# Surrogate-model predictions for materials that may not exist (not first-principles results)

We ran ML-r²SCAN on amorphous Co68B25Mo7 (remark: a learned potential made the glass) and found that its density is 8.42 g/cm³.
We ran ML-r²SCAN+rVV10 on amorphous Hf49Ta37Si14 oxide (remark: a learned potential made the glass) and found that its density is 7.70 g/cm³.
We ran ML-r²SCAN+rVV10 on amorphous Zn39Ga36Al17Si8 oxide (remark: a learned potential made the glass) and found that its density is 4.63 g/cm³.
When amorphous Nb75Si13Na12 oxide is calculated with ML-r²SCAN+rVV10 (remark: a learned potential made the glass), the density is 3.91 g/cm³.
When amorphous Ti55Pb45 oxide is calculated with ML-r²SCAN+rVV10 (remark: a learned potential made the glass), the density is 6.31 g/cm³.
When a-Te0.91Zn0.05Sb0.04 is calculated with ML-r²SCAN+rVV10 (remark: a learned potential made the glass), the density is 5.76 g/cm³.
When amorphous Sn71Zn20Ga9 oxide is calculated with ML-r²SCAN+rVV10 (remark: a learned potential made the glass), the density is 6.37 g/cm³.
We ran ML-r²SCAN+rVV10 on amorphous Nb42W32In13Si13 oxide (remark: a learned potential made the glass) and found that its density is 4.54 g/cm³.
We ran ML-r²SCAN+rVV10 on a-In0.34Sn0.29Al0.19Ga0.18O1.65 (remark: a learned potential made the glass) and found that its density is 5.96 g/cm³.
We ran ML-r²SCAN+rVV10 on a-In0.36Si0.32Na0.28Ga0.04O1.38 (remark: a learned potential made the glass) and found that its density is 4.23 g/cm³.
When a-Si0.54Ge0.25Se0.21 is calculated with ML-r²SCAN+rVV10 (remark: a learned potential made the glass), the density is 3.78 g/cm³.
We ran ML-r²SCAN+rVV10 on a-Ge0.85Hf0.15Ox (remark: a learned potential made the glass) and found that its density is 4.41 g/cm³.
When amorphous Nb96Ti4 oxide is calculated with ML-r²SCAN+rVV10 (remark: a learned potential made the glass), the density is 4.12 g/cm³.
We ran ML-r²SCAN+rVV10 on a-Al0.46Y0.31Si0.23O1.61 (remark: a learned potential made the glass) and found that its density is 3.67 g/cm³.
When a-Zn0.49Ga0.23Si0.2In0.08O1.35 is calculated with ML-r²SCAN+rVV10 (remark: a learned potential made the glass), the density is 4.81 g/cm³.
When amorphous Co60Fe27Ta13 is calculated with ML-r²SCAN (remark: a learned potential made the glass), the density is 10.18 g/cm³.